This document contains no calculations or measurements, only machine-learned estimates of what each named method would give. Some random noise has been added.

Question: For diamond-cubic germanium (Fd-3m, cubic) containing a single Li interstitial attached to a dopant-vacancy complex of composition Se3V, what is the capture energy (drop in energy on adding one neutral interstitial to the neutral cluster) in estimated HSE06 hybrid DFT? Answer: about 2.1 eV.
Method: estimated HSE06 hybrid DFT; property: incremental binding energy (separate cluster and interstitial minus the combined complex, all neutral); structure: diamond-cubic germanium containing the Pt_i defect attached to the vacancy-dopant cluster Si4V; value: 5.1 eV.
Here the pair binding energy (neutral pair from neutral constituents, positive means attraction) for the vacancy–palladium complex (V_Si–Pdᵢ) in hafnon (HfSiO₄) is given by estimated HSE06 hybrid DFT as about 8.62 eV.
Evaluating the work of separation after relaxation for the molybdenum(110)/V-terminated trivanadium silicide (001) (A15 type) stack with an amount of N equivalent to 0.50 ML between the layers (remark: this method has passed no lab check, and failed one on pairs that react) with estimated r2SCAN+rVV10 gives 3.8 J/m2.
The estimated HSE06 hybrid DFT functional places the pairing energy for neutral pair from neutral constituents (> 0 is attractive) for an interstitial silver atom paired with aluminum on a lattice site in diamond-cubic Ge (No. 227) at 1.2 eV.
In estimated HSE06 hybrid DFT, the pair binding energy (neutral defects, energy cost of separating the pair) associated with Sb on O's site next to interstitial Cl in ZrSiO4 (I41/amd) is 3.3 eV.
